ML-r²SCAN+U predicts that Fe2Co4Cu3O12 (Pmmn) has a frequency of the highest phonon mode of 717 1/cm.
ML-r²SCAN+U gives tetragonal Zn2VO4 (I4/mmm) a frequency of the highest phonon mode of 797 1/cm.